Estimates for ideal, clean interfaces

formula, functional, work of separation per unit area [J m⁻²]
P63mc MoN(11-20) on Fm-3m PrH2(110), ML-predicted r²SCAN+rVV10, 2.51
I4/mcm Ta2Si(101) on Pm-3n Mo3Si(100), ML-predicted r²SCAN+rVV10, 4.99